ML estimates for real and hypothetical materials (not simulated directly).

With ML-HSE06, we obtain for cubic BaPd12Se6 (I213) a predicted energy gap of 0.00 eV.

With ML-r²SCAN, we obtain for amorphous SiO2/HfO2 with an oxide layer of 50% Ba and 50% Cs (remark: a learned potential made the glass; this method failed a lab check; the HfO2 is largely crystalline) a threshold voltage shift of -1.845 V.

With ML-r²SCAN, we obtain for orthorhombic LuNbN2 (Pnma) a bulk elastic modulus of 235 GPa.

Calculations on a tetragonal Tl2CdSiTe4(110) slab (I-42m) with ML-BEEF-vdW, on RPBE's structures yield a BEEF-vdW chlorine adsorption energy E_ads of -0.10 eV.

Calculations on migration of the Ba vacancy in monoclinic BaLaO(BO3) (P21/c) (ion charge: 2, path: the easiest) with ML-r2SCAN on a learned potential's paths yield a migration energy barrier of 1.53 eV.

With ML-r²SCAN, we obtain for a neutral vacant Fe site (Va_{Fe}) in monoclinic Y7FeO12 (C2/c) (Fe-rich regime) a formation energy E_f of 7.04 eV.

Calculations on a cubic SrF2(111)/cubic Si(100) junction with ML-r2SCAN+rVV10 with HSE06 band edges yield a VBO (film − the substrate) of -5.86 eV.

Calculations on the SrHfO3/NaSbO3 heterojunction, strained to LaScO3 (001) with an ML model of a dielectric-dependent hybrid+SOC (remark: this method failed a lab check) yield a CBO (second layer − the first layer) of -3.75 eV.

Calculations on the β-Al0.25In0.5Ga1.25O3/β-Ga0.5Al1.5O3 heterojunction, strained to β-In0.5Ga1.5O3 (010) with an ML model of a dielectric-dependent hybrid+SOC (remark: this method failed a lab check) yield a CBO (second layer − the first layer) of 1.46 eV.

With ML-r²SCAN, we obtain for hexagonal ScNi3Cu2 (P63mc) a plasma energy ħω_p of 3.52 eV.

With ML-HSE06, we obtain for a vacant Ag site (Va_{Ag}) in tetragonal BaAgTeF (P4/nmm) (remark: further charges may be stable) a (0/−) charge transition level above the VBM of 0.05 eV.

Calculations on orthorhombic MnRuAl12 (Amm2) with ML-r²SCAN yield a predicted energy gap of 0.00 eV.

Calculations on triclinic LiRaCuGeS4 (P-1) with ML-r²SCAN yield an electronic contribution to the dielectric constant from r2SCAN of 5.31.

With ML-HSE06+SOC, we obtain for the Ga0.4375In0.5625P/Al0.8125In0.1875P heterojunction, strained to GaAs0.9375P0.0625 (001) (remark: this method failed a lab check) a CBO (second layer − the first layer) of -0.22 eV.

With ML-r²SCAN, we obtain for an orthorhombic CaEr24Mn2CuOs14(001) slab (Amm2) a work function Φ of 2.93 eV.

With ML-r²SCAN, we obtain for crystalline W3TaC4 on amorphous Al2O3 with 2 O/nm² between them (remark: a learned potential made the glass; this method failed a lab check) an effective work function of the metal on the dielectric of 4.99 eV.

Calculations on a Tb-on-Sr substitution (Tb_{Sr}) in tetragonal Sr2OSe (P4/nmm) (under the most favorable growth conditions for the defect) with ML-r2SCAN+rVV10 with HSE06 band edges (remark: further charges may be stable) yield a defect formation energy E^f for a mid-gap Fermi level of -0.93 eV.

Calculations on monoclinic Ti8C4Sb (C2/m) with ML-r²SCAN yield a bulk elastic modulus of 156 GPa.

With ML-r2SCAN+rVV10, we obtain for (ZnO)0.726(In2O3)0.191(Ga2O3)0.083 glass (remark: a learned potential made the glass) a Young's modulus of elasticity of 99 GPa.

With ML-r2SCAN+rVV10 with HSE06 band edges, we obtain for P63/mmc Tm(10-10) on P63mc BeO(11-20) (remark: this method failed a lab check; 4f levels left out) an Ec − EF at the interface of 4.14 eV.

With ML-r2SCAN+rVV10 with HSE06 band edges, we obtain for Cmcm SrSn(010) on C2/m Ga4GeO8(20-1) (remark: this method failed a lab check) an Ec − EF at the interface of -0.07 eV.

With ML-HSE06+SOC, we obtain for In0.125Al0.1875Ga0.6875Sb/MgSe0.3125Te0.6875 on InP(001) (remark: this method failed a lab check) a VBO (first layer − the second layer) of 1.60 eV.

Calculations on a vacant Na site (Va_{Na}) in tetragonal Na2AlO4 (I41/a) with ML-r2SCAN with HSE06 band edges (remark: further charges may be stable) yield a (0/−) charge transition level above the VBM of 1.71 eV.

With ML-r²SCAN, we obtain for orthorhombic Y8AlGe6Pt (Imm2) a plasma energy ħω_p of 2.05 eV.

Calculations on a monoclinic Cu6Nb4Co5H30(310) slab (C2/m) with ML-r²SCAN yield a work function Φ of 4.45 eV.

With ML-r²SCAN, we obtain for amorphous SiO2/HfO2 with an oxide layer of 75% Li and 25% Mo (remark: a learned potential made the glass; this method failed a lab check; the HfO2 is largely crystalline) a threshold voltage shift of -0.866 V.

Calculations on Fm-3m Pt(111) on P-3m1 Pr2O3(0001) with ML-r2SCAN+rVV10 with HSE06 band edges (remark: this method failed a lab check; 4f levels left out) yield an Ec − EF at the interface of 3.00 eV.

With ML-r²SCAN, we obtain for an isolated Al solute atom in hexagonal Ru (P6/mmm) a ΔH_sol (elemental solute reference) of -0.66 eV.

Calculations on a-SiO2/(Mo,Ca)Ox/a-HfO2 (Mo:Ca = 75:25 in the interlayer) with ML-r²SCAN (remark: a learned potential made the glass; this method failed a lab check; the HfO2 is largely crystalline) yield a threshold voltage shift of -0.419 V.

Calculations on triclinic CaSe2O7 (P-1) with ML-r²SCAN yield an effective mass of a hole (m*h) of 17.7 mₑ.

Calculations on a triclinic Cs2LuYSi2S8(010) slab (P1) with ML-RPBE yield a RPBE-calculated adsorption energy E_ads for OH of 0.78 eV.

With ML-HSE06, we obtain for orthorhombic PbHfO4 (P21212) a predicted energy gap of 2.74 eV.